# Approximate values from a learned model for real and hypothetical materials (not first-principles results)

crystal & space group & functional & ε$_{∞}$ \\
\hline
C$_{4}$H$_{16}$CoN$_{11}$O$_{3}$ & C2/c & ML-r2SCAN and r2SCAN+rVV10 & 2.93 \\
Mn2SIOF6 & C2/c & ML-HSE06 & 2.62 \\
CdGeAsP & P31 & ML-r²SCAN & 12.8 \\
Ac(SeO$_{4}$)Cl & P222$_{1}$ & ML-r²SCAN & 3.02 \\
Tm$_{2}$NiO$_{4}$ & I4/mmm & ML-r2SCAN+U and HSE06 & 4.32 \\
Rb$_{2}$NaCrF$_{6}$ & R$\bar{3}$m & ML-r2SCAN+U and HSE06 & 2.11 \\
Na$_{3}$CoO$_{4}$·8H$_{2}$O & P1 & ML-HSE06 & 2.32 \\
SrB$_{2}$O$_{4}$ & R3c & ML-r²SCAN & 2.55 \\
Ho2Hf2O7 & Fd-3m & ML-r2SCANh & 4.06 \\
CaBi$_{2}$F$_{12}$ & P$\bar{1}$ & ML-r2SCAN and r2SCAN+rVV10 & 2.34 \\
HoTmSe$_{2}$O & P2$_{1}$2$_{1}$2 & ML-HSE06 & 5.92 \\
MgRhF$_{5}$·2H$_{2}$O & Imma & ML-r²SCAN & 2.43 \\